Estimates for ideal, clean interfaces

compound & method & remark & work of interfacial separation [J/m2] \\
\hline
TiSi$_{2}$(010) (Fddd) on a SrNbO$_{3}$(010) (Pnma) substrate & ML-predicted r2SCAN+rVV10 & - & 1.86 \\
CuAl$_{2}$(101) (I4/mcm) on a RbTmS$_{2}$(10$\bar{1}$1) (R$\bar{3}$m) substrate & ML-predicted r2SCAN+rVV10 & this method failed a lab check: work of separation & 0.85 \\
Mo$_{2}$C(101) (Pbcn) on a TlF(001) (Pbcm) substrate & ML-predicted r2SCAN+rVV10 & this method failed a lab check: work of separation & 1.4 \\
KErS$_{2}$(0001) (R$\bar{3}$m) on a PbTiO$_{3}$(100) (P4mm) substrate & ML-predicted r2SCAN+rVV10 & - & 0.47 \\
Pt$_{2}$Si(100) (I4/mmm) on a MgI$_{2}$(01$\bar{1}$1) (P$\bar{3}$m1) substrate & ML-predicted r2SCAN+rVV10 & this method failed a lab check: work of separation & 0.73 \\
Ni$_{3}$Sn$_{4}$(001) (C2/m) on an Yb(110) (Fm$\bar{3}$m) substrate & ML-predicted r2SCAN+rVV10 & - & 2.04 \\
PdSb$_{2}$(110) (Pa$\bar{3}$) on a ZrTe(10$\bar{1}$1) (P$\bar{6}$m2) substrate & ML-predicted r2SCAN+rVV10 & - & 2.18 \\
TaN(100) (Fm$\bar{3}$m) on a V$_{8}$N(110) (P4$_{2}$/mnm) substrate & ML-predicted r2SCAN+rVV10 & - & 4.48 \\
TiRe(100) (Pm$\bar{3}$m) on a CaCN$_{2}$(11$\bar{2}$0) (R$\bar{3}$m) substrate & ML-predicted r2SCAN+rVV10 & this method failed a lab check: work of separation & 1.39 \\
CaMg$_{2}$As$_{2}$(10$\bar{1}$1) (P$\bar{3}$m1) on a BeO(10$\bar{1}$0) (P6$_{3}$mc) substrate & ML-predicted r2SCAN+rVV10 & - & 0.67 \\
ScAs(100) (Fm$\bar{3}$m) on a Pt(110) (Fm$\bar{3}$m) substrate & ML-predicted r2SCAN+rVV10 & - & 3.01 \\
Ba$_{3}$In$_{2}$O$_{6}$(001) (I4/mmm) on an InSe(0001) (P$\bar{6}$m2) substrate & ML-predicted r2SCAN+rVV10 & - & 0.3 \\
I4/mmm NbGa3(112) on Fm-3m Au(111) & ML-predicted r2SCAN+rVV10 & - & 2.4 \\
P63/mmc BN(0001) on R-3m CaCN2(11-20) & ML-predicted r2SCAN+rVV10 & - & 0.37 \\
Tm(0001) (P6$_{3}$/mmc) on an AlSb(100) (F$\bar{4}$3m) substrate & ML-predicted r2SCAN+rVV10 & this method failed a lab check: work of separation & 2.28 \\
TiH$_{2}$(101) (I4/mmm) on a ZnCN$_{2}$(110) (I$\bar{4}$2d) substrate & ML-predicted r2SCAN+rVV10 & this method failed a lab check: work of separation & 0.77 \\